Estimates, from a fitted model

Columns: ML-estimated bulk modulus [GPa]; ML-estimated atomic volume Ω [Å³]; ML-estimated melting point [K]
Sr2Fe2Sn2O9: 128 13.31 1737
NdHo3S6: 79 22.8 1912
DyAl2C2: 149 13.01 2348
Li0.8N1.2C2: 21.3 12.73 559
B0.03Ti2.97Al1.1O1.8: 169 12.48 2065
SrAs6: 31.7 25.6 905
Sc1.32Cr0.68O3: 196 10.98 2604
CaZn2Si2HgTe8: 32.0 30.4 1015